Formula  Symmetry  Method  Result
NaF (sodium fluoride)  P4/nmm  ML-HSE06 with spin-orbit coupling where it matters, averaged at 300 K, over all directions  avg. m_h* at the HSE06 level 3.6 m_0
SnTeS  P-1  ML-r²SCAN, without spin-orbit coupling, averaged at 300 K, over all directions  ⟨m_h*⟩ 0.81 m_0
Fr₂KAl₃F₁₂  R-3m  ML-r²SCAN+U  hole effective mass 16.8 m_0
NaAgSF₆  P1  ML-r²SCAN  hole effective mass 12.0 m_0